Machine-learning estimates, not calculations

crystal, theory, remark, work of separation [J/m²]
Pt(111) on B-ended ZrB2(0001) (aluminium diboride structure), ML-estimated r2SCAN+rVV10, "this method has passed no lab check, and failed one on pairs that react", 4.69
Fd-3m LaRh2(100) on Pm-3m PdCu3(100), ML-estimated r2SCAN+rVV10, -, 3.42
Pm-3n Nb3Au(100) on P4/nmm Ba2OTe(001), ML-estimated r2SCAN+rVV10, this method failed a lab check: work of separation, 1.36
ZrMo2(100) (Fd-3m) on a BaSnF6(10-10) (R-3) substrate, ML-estimated r2SCAN+rVV10, this method failed a lab check: work of separation, 2.13
Ti(0001) bonded to anti-CdI2-type Ta2C(0001), ML-estimated r2SCAN+rVV10, "this method has passed no lab check, and failed one on pairs that react", 5.1
Fm-3m TbTe(100) on Fd-3m LiGa(100), ML-estimated r2SCAN+rVV10, -, 1.1
Ta5Si3(101) (I4/mcm) on a NbIr3(111) (Pm-3m) substrate, ML-estimated r2SCAN+rVV10, -, 5.01
Ag(111) (Fm-3m) on a RbBr(100) (Fm-3m) substrate, ML-estimated r2SCAN+rVV10, this method failed a lab check: work of separation, 0.35
ThRh3(111) (Pm-3m) on an InF3(01-12) (R-3c) substrate, ML-estimated r2SCAN+rVV10, this method failed a lab check: work of separation, 1.79
Pm-3m ScRh3(100) on Pm-3m VTc(100), ML-estimated r2SCAN+rVV10, -, 5.75
P4/mmm BaNb7O9(001) on Fd-3m Ge(100), ML-estimated r2SCAN+rVV10, this method failed a lab check: work of separation, 1.45
Cu3Sn(021) (Pmmn) on an AgInS2(110) (I-42d) substrate, ML-estimated r2SCAN+rVV10, this method failed a lab check: work of separation, 1.19
Sr(001) bonded to Al-terminated 211 MAX-type Ti2AlN(0001), ML-estimated r2SCAN+rVV10, "this method has passed no lab check, and failed one on pairs that react", 1.29
Ta2C(10-10) (P-3m1) on an Ag2GeS3(100) (Cmc21) substrate, ML-estimated r2SCAN+rVV10, this method failed a lab check: work of separation, 2.86
Ta2Te3(20-1) (C2/m) on a CdS(110) (F-43m) substrate, ML-estimated r2SCAN+rVV10, this method failed a lab check: work of separation, 0.26
NbP(101) (I41md) on a V3B4(110) (Immm) substrate, ML-estimated r2SCAN+rVV10, -, 3.56
TaNi2(112) (I4/mmm) on a ScPdSb(110) (F-43m) substrate, ML-estimated r2SCAN+rVV10, this method failed a lab check: work of separation, 2.87
HfB2(0001) (P6/mmm) on a GaN(0001)A (P63mc) substrate, ML-estimated r2SCAN+rVV10, this method failed a lab check: work of separation, 4.98
TaN(10-11) (P-6m2) on a ZnS(100) (F-43m) substrate, ML-estimated r2SCAN+rVV10, this method failed a lab check: work of separation, 2.65
V8N(110) (P42/mnm) on a Pd16S7(110) (I-43m) substrate, ML-estimated r2SCAN+rVV10, -, 4.98
Co(110) (Fm-3m) on a TiAlN2(110) (P4/mmm) [rock salt (100)] substrate, ML-estimated r2SCAN+rVV10, -, 2.58
La2O2Se(0001) (P-3m1) on a MgI2(0001) (P-3m1) substrate, ML-estimated r2SCAN+rVV10, -, 0.33
Fm-3m La(111) on Pnma CaZrO3(100), ML-estimated r2SCAN+rVV10, this method failed a lab check: work of separation, 1.69
R-3m HgIn(10-14) on I-4 Ni3P(100), ML-estimated r2SCAN+rVV10, -, 2.21